Learned estimates of DFT results for known or invented materials.

* monoclinic MgP₃O₉(001) surface in Cc: ML-r2SCAN+U E_vac − E_VBM 8.54 eV
* LaAl0.75Sc0.25O3/KTa0.75Nb0.25O3 on LaYO3(001): an ML model of a dielectric-dependent hybrid + SOC (remark: this method failed a lab check) valence band offset of LaAl₀.₇₅Sc₀.₂₅O₃ with respect to KTa₀.₇₅Nb₀.₂₅O₃ -0.11 eV
* monoclinic Ti(SeO₃)₂ in P2₁/c, vanadium at the titanium position: ML-r2SCAN with HSE06 band edges (remark: further charges may be stable) charge-state transition level (0/−) referenced to the VBM 2.84 eV
* Ba2Rh2In in C2/c, (11-1) surface: ML-PBEsol E_surf 0.70 J m-2
* monoclinic LaHo₃S₆(301̄) surface in P2₁/m: ML-r2SCAN (remark: 4f levels left out) E_vac − E_VBM 6.20 eV
* monoclinic Ag₂In₂Se₃Te in C2: ML-r2SCAN+rVV10 compression modulus 49.8 GPa
* a-Al₂O₃ covered by Hf₃Mo: ML-r2SCAN (remark: a learned potential made the glass) unrelaxed work of separation 3.74 J m-2
* ScPt2Ga7 in I4/mmm: ML-r2SCAN formation enthalpy -0.59 eV per atom
* a-Ta₀.₉Si₀.₁O₂.₄₅–Si₃Ge interface: ML-r2SCAN with hybrid band edges (remark: a learned potential made the glass; this method failed a lab check) electron injection barrier 0.82 eV
* non-crystalline Si–P–Se (7 at.% Si, 24 at.% P and 69 at.% Se): ML-r2SCAN with HSE06's shift (remark: a learned potential made the glass; this method failed a lab check) estimated optical band gap (Tauc) 1.67 eV
* BaYZr3Os2SnS in P4/nmm, (001) surface: ML-r2SCAN vacuum work function 1.51 eV
* Li2Mn3O7 in P-1, (1-10) surface, from the bulk band edges: ML-r2SCAN+U E_vac − E_VBM 6.70 eV
* cubic Na₈GeSb₄(100) surface in Fd3̄m: an ML model of the study of adsorption in HSE06 (starting from r2SCAN+rVV10's structures) CO adsorption energy (HSE06) -0.13 eV
* ZrN(100) on top of Tl₂O(0001): ML-r2SCAN+rVV10 with HSE06 band edges (remark: this method failed a lab check) n-SBH -0.44 eV
* trigonal SrMnTeO₆ in P312: ML-r2SCAN+U formation enthalpy -2.06 eV per atom
* C20H28MgNa2O26 in C2/m: ML-r2SCAN+rVV10 electron effective mass m* 5.4 mₑ